Compound & Space group & System & Method & Remark & Result \\
\hline
Ga2Si2O7 & Fd-3m & Mg interstitial & an ML model of the study of a defect (r2SCAN, against HSE06's band edges) & further charges may be stable & E_f(defect) at E_F = (E_V + E_C)/2 for the most favorable chemical potentials 3.6 eV \\
Sc2S3 & Fddd & substitutional Mn on the Sc site & an ML model of the study of a defect (r2SCAN, against HSE06's band edges) & further charges may be stable & E_f(defect) at E_F = (E_V + E_C)/2 for the most favorable chemical potentials 0.3 eV \\
La2ScAlO6 & P21/c & Si on Al's site, in the growth that favours it most & ML-r2SCAN with HSE06 band edges & further charges may be stable & midgap formation energy -0.1 eV \\
ScY3O6 & Ia-3 & substitutional Zn on the Y site, in the growth environment that most promotes this defect & ML-r2SCAN with HSE06 band edges & further charges may be stable & midgap formation energy 1.0 eV \\
alpha-Mg3N2 & - & substitutional Cu on the Mg site, in the growth environment that most promotes this defect & ML-r2SCAN with HSE06 band edges & further charges may be stable & midgap formation energy 2.4 eV \\
Y2SiAsNO6 & I41/amd & Er on Y's site, in the growth that favours it most & ML-r2SCAN with HSE06 band edges & further charges may be stable & midgap formation energy 0.1 eV \\
NbAgRb2Te4 & P1 & Rb monovacancy, in the growth environment that most promotes this defect & ML-r2SCAN+rVV10 with HSE06 band edges & further charges may be stable & midgap formation energy 0.5 eV \\
ZnCu2SiS4 & I-42m & substitutional Fe on the S site, in the growth environment that most promotes this defect & ML-r2SCAN with HSE06 band edges & further charges may be stable & midgap formation energy 2.3 eV \\
SnAuSc & F-43m & Pd interstitial, in the growth environment that most promotes this defect & ML-r2SCAN with HSE06 band edges & further charges may be stable & midgap formation energy 1.1 eV \\
VScO4 & I4_1/a & substitutional Mg on the Sc site & an ML model of the study of a defect (r2SCAN, against HSE06's band edges) & further charges may be stable & E_f(defect) at E_F = (E_V + E_C)/2 for the most favorable chemical potentials 1.0 eV \\
Na4KSbO5 & C2/m & substitutional Pm on the Sb site, in the growth environment that most promotes this defect & ML-r2SCAN with HSE06 band edges & further charges may be stable & midgap formation energy 1.9 eV \\
HfS2 & R-3m & substitutional Al on the Hf site, in the growth environment that most promotes this defect & ML-r2SCAN+rVV10 with HSE06 band edges & further charges may be stable & midgap formation energy 0.9 eV \\
GeSiO4 & C2 & substitutional F on the O site, in the growth environment that most promotes this defect & ML-r2SCAN with HSE06 band edges & further charges may be stable & midgap formation energy 1.0 eV \\
Ga7ScN8 & Cm & H interstitial & an ML model of the study of a defect (r2SCAN, against HSE06's band edges) & further charges may be stable & E_f(defect) at E_F = (E_V + E_C)/2 for the most favorable chemical potentials 1.1 eV \\
Al2MgO4 & P2_1/m & substitutional Te on the O site & an ML model of the study of a defect (r2SCAN, against HSE06's band edges) & further charges may be stable & E_f(defect) at E_F = (E_V + E_C)/2 for the most favorable chemical potentials 5.1 eV \\
Pb3Zr12Hf6Cs6O40 & P2_1 & native Hf interstitial, in the growth environment that most promotes this defect & ML-r2SCAN with HSE06 band edges & further charges may be stable & midgap formation energy 4.2 eV \\
In2BaSe4 & Pnma & Se monovacancy, in the growth environment that most promotes this defect & ML-r2SCAN with HSE06 band edges & further charges may be stable & midgap formation energy 0.4 eV \\
ZnBeSe2 & Pmn2_1 & native Be interstitial, in the growth environment that most promotes this defect & ML-r2SCAN+rVV10 with HSE06 band edges & further charges may be stable & midgap formation energy 3.1 eV \\
BeSi2O5 & P2/c & O monovacancy, in the growth environment that most promotes this defect & ML-r2SCAN with HSE06 band edges & further charges may be stable & midgap formation energy 1.4 eV \\
AlGa3N4 & Cm & substitutional Mg on the Al site, in the growth environment that most promotes this defect & ML-r2SCAN with HSE06 band edges & further charges may be stable & midgap formation energy 0.7 eV \\
Be2SnSiAs4 & I-4 & Sb on Sn's site, in the growth that favours it most & ML-r2SCAN+rVV10 with HSE06 band edges & further charges may be stable & midgap formation energy 0.8 eV \\
GeAs & C2/m & substitutional In on the Ge site & an ML model of the study of a defect (r2SCAN+rVV10, against HSE06's band edges) & further charges may be stable & E_f(defect) at E_F = (E_V + E_C)/2 for the most favorable chemical potentials 0.5 eV \\
CdSe & F-43m & substitutional I on the Se site, in the growth environment that most promotes this defect & ML-r2SCAN+rVV10 with HSE06 band edges & further charges may be stable & midgap formation energy -0.1 eV \\
AgAlTeS & Cc & Ag vacancy, in the growth that favours it most & ML-r2SCAN+rVV10 with HSE06 band edges & further charges may be stable & midgap formation energy 0.0 eV \\
In2Bi4Se9 & P-3c1 & H interstitial, in the growth environment that most promotes this defect & ML-r2SCAN+rVV10 with HSE06 band edges & further charges may be stable & midgap formation energy 1.1 eV \\
In2AsP & P-4m2 & native As interstitial, in the growth environment that most promotes this defect & ML-r2SCAN with HSE06 band edges & further charges may be stable & midgap formation energy 2.6 eV \\
BiNbO4 & P-1 & interstitial H, in the growth that favours it most & ML-r2SCAN with HSE06 band edges & further charges may be stable & midgap formation energy 0.2 eV \\
Ga2LiAgTe4 & I-4 & Ag monovacancy, in the growth environment that most promotes this defect & ML-r2SCAN+rVV10 with HSE06 band edges & further charges may be stable & midgap formation energy -0.1 eV \\
Li3NaSiO4 & I4_1/a & substitutional Gd on the Li site, in the growth environment that most promotes this defect & ML-r2SCAN with HSE06 band edges & further charges may be stable & midgap formation energy 0.7 eV \\
MnLiAs & P-1 & substitutional Ni on the Mn site, in the growth environment that most promotes this defect & ML-r2SCAN with HSE06 band edges & further charges may be stable & midgap formation energy 0.9 eV \\
(H3O)LiSeO4 & Pna21 & H vacancy, in the growth that favours it most & ML-r2SCAN with HSE06 band edges & further charges may be stable & midgap formation energy 0.5 eV \\
beta-Lu2Si2O7 & - & substitutional N on the O site, in the growth environment that most promotes this defect & ML-r2SCAN with HSE06 band edges & further charges may be stable & midgap formation energy 1.8 eV \\